{"formula": "tetragonal Pb2Lu", "sg": "P4/nmm, No. 129", "xc": "ML-r²SCAN", "bulk modulus [GPa]": 55}